* orthorhombic Ca5Sn2Te2 (space group Amm2), substitutional In on the Ca site (InCa): ML-DD-RSH-CAM (remark: further charges may be stable) donor ionization energy (0/+) 0.4 eV
* hexagonal Ta4Al3B2O2 (space group P63mc): ML-r2SCAN minimum unscreened ħω_p over polarizations 1.5 eV
* tetragonal CaLaAlGeO6 (space group I-4): ML-r2SCAN density 5.8 g cm⁻³
* Fm-3m Pt(111) on C2/m Hf2Te(100): ML-r2SCAN+rVV10 junction contact potential 1.9 eV